Calculated results with some random noise added

* HfZrO4 (space group Pc), vacant O site in the first coordination shell of the O vacancy, an ordered alloy: approximate HSE06 +1/0 thermodynamic level (from VBM) 4.17 eV
* 4H-SiC, Cl on the C sublattice as a nearest neighbour of C on the Si sublattice: approximate HSE06 (remark: C_Si–Cl_C can rearrange into a lower defect) (+1/0) level measured from the valence band maximum 2.86 eV
* BN (space group F-43m), Pd migration by the interstitial mechanism, zinc-blende, charge +2, unpaired electrons: 2: approximate HSE06 (remark: If the spin changes on the way, to 0 unpaired electrons, the barrier in r2SCAN could be as low as 2.29 eV; In HSE06 the form with 0 unpaired electrons is 0.10 eV lower, and its own barrier is 2.36 eV) kinetic barrier to long-range diffusion (in all three dimensions) 2.28 eV
* diamond, He_i^0: approximate HSE06 long-range migration barrier (in all three dimensions) 2.29 eV
* Y2O3, interstitial Al atom in the +3 charge state, bixbyite: approximate r2SCAN migration energy (in all three dimensions) 2.21 eV
* CuAu-I ordered InGaAs2 (space group P-4m2), Be-on-Ga substitution adjacent to the C_As substitutional defect, an ordered alloy: approximate HSE06 Fermi-level-dependent binding energy at the valence band's top -0.36 eV
* monoclinic HfO2, substitutional Ca on the Hf site immediately neighbouring substitutional F on the O site: approximate HSE06 (remark: the host may rearrange around Ca_Hf–F_O(+1)) thermodynamic +1/-1 level above the valence band 0.88 eV
* bixbyite Sc2O3, In interstitial [+3]: approximate r2SCAN migration barrier (in all three dimensions) 1.63 eV
* SiGe, ordered as zinc blende (the real alloy is random), Ge vacancy paired with one B atom in place of a host Ge atom at nearest-neighbour distance: approximate HSE06 (remark: B_Ge–v_Ge(-2) can rearrange into a lower defect; B_Ge–v_Ge(-3) can rearrange into a lower defect; at or just beyond a band edge in HSE06) transition level above valence band (-2/-3) 0.63 eV
* α-GaN, C in place of one Ga atom beside a C atom occupying a Ga site: approximate HSE06 energy of the 0/-1 transition above the valence band top 2.84 eV
* Ga2O3 (space group C2/m), vacancy-mediated Al diffusion, β-phase, on Ga's site, paired with a vacancy of Ga, charge -3: approximate r2SCAN (remark: r2SCAN's barrier changed by -0.31 eV from the smaller supercell to the larger, so it may not be converged in the cell's size) activation energy for migration (along [0 1 0]) 2.24 eV
* cubic In2O3, complex of a single In vacancy and Mg at a site normally held by In at nearest-neighbour separation: approximate HSE06 binding energy, neutral complex from neutral partners 1.23 eV
* β-Si3N4, interstitial H next to interstitial O: approximate HSE06 (remark: the host may rearrange around H_i–O_i(-1); the host may rearrange around O_i(-2)) binding energy (positive if they attract) (H_i(+1) + O_i(-2) → H_i–O_i(-1)) 3.55 eV
* CdTe (space group F-43m), migration of interstitial tantalum, zinc-blende, charge +2, unpaired electrons: 3: approximate r2SCAN (remark: The search reached its limit of time before it had tried every likely hop, so a lower path is likelier than usual; If the spin changes on the way, to 1 unpaired electrons, the barrier in r2SCAN could be as low as 0.87 eV) hopping barrier for long-range diffusion (in all three dimensions) 0.97 eV
* silicon, one O atom in an interstitial position as a nearest neighbour of a single Au atom replacing Si: approximate HSE06 charge transition level (0/-1) below the conduction band minimum -0.04 eV
* MgO (space group Fm-3m), Na on Mg's site next to a vacancy of Mg: approximate HSE06 thermodynamic charge transition level (-2/-3) from the valence band 1.62 eV
* monoclinic ZrO2, 1NN complex of Hf occupying one Zr site with an extra H atom between lattice sites: approximate HSE06 equilibrium binding energy at mid-gap 0.09 eV
* w-AlN, C_N-Ga_Al pair: approximate HSE06 transition level above valence band (0/-1) 1.6 eV
* quartz (SiO2) (space group P3221), complex of a single C atom replacing Si and C occupying one Si site at nearest-neighbour separation: approximate HSE06 (remark: the host may rearrange around C_Si–C_Si(-1)) binding energy (positive if they attract) (C_Si(0) + C_Si(0) + e⁻ → C_Si–C_Si(-1)) 1.51 eV
* Cu, Co_Cu with a neighbouring V_Cu, fcc: approximate r2SCAN kinetic barrier to long-range diffusion (in all three dimensions) 0.77 eV
* 2H-WS2 (space group P63/mmc), substitutional Cl on the S site adjacent to O substituting for S: approximate HSE06 E_B (neutral) -0.05 eV
* alpha-Al2O3 (space group R-3c), substitutional Mg on the Al site as a nearest neighbour of substitutional Mg on the Al site: approximate HSE06 transition level for +1/0 relative to the VBM 0.33 eV
* hafnon, HfSiO4, missing hafnium atom: approximate HSE06 (remark: v_Hf(-4) may not be converged) ε(-2/-4) above the valence band maximum 2.19 eV
* rhombohedral LaAlO3, nearest-neighbour configuration of substitutional Ca on the La site and one Sr atom in place of a host La atom: approximate HSE06 binding energy evaluated at the valence band's top 0.01 eV